Compound; Space group; Case; Functional; Result
ScPtAsO6; P-31c; -; ML-HSE06; estimated band gap 4.0 eV
Y4Si9Ag6Pd; P4mm; (001) surface; ML-r²SCAN; work function 4.1 eV
ScGa3N4; Pmn21; -; ML-r²SCAN; shear modulus 79 GPa
Be3Al5Si3B2As13; I-43m; -; ML-r2SCAN and r2SCAN+rVV10; static dielectric constant 11